# A fitted model's guesses for real and hypothetical materials (not first-principles results)

[ML-DFT-HSE06] orthorhombic TlBe2Cl5 (Cmcm): estimated band gap = 5.87 eV
[ML-DFT-HSE06] ZnFePa2O8 (I-4): estimated band gap = 1.88 eV
[ML-DFT-HSE06] triclinic Ge20H12N2O2 (P-1): estimated band gap = 1.11 eV
[ML-DFT-HSE06] tetragonal SnGeSiO6 (P4_2nm): estimated band gap = 4.09 eV
[ML-DFT-HSE06] GeV3O9 (Cc): estimated band gap = 1.68 eV
[ML-DFT-HSE06] hexagonal Ca3Fe2HfF9 (P-6m2): estimated band gap = 0.57 eV
[ML-DD-r2SCANH with spin-orbit coupling] Cs2TiTl2SnSe6 (P-3): estimated band gap = 2.10 eV
[ML-DFT-HSE06] monoclinic CsKPdTeO5 (P2_1/m): estimated band gap = 3.51 eV